ML-r2SCAN meta-GGA predicts that a-Y0.47Si0.44La0.09O1.106N0.409 (remark: a learned potential made the glass) has an estimated gap with tail states of 3.42 eV. ML-r2SCAN+rVV10 predicts that a neutral missing Se atom in InSbSe3 (space group Cmc21, no. 36) (Se-rich chemical potentials) has a formation energy of 1.71 eV.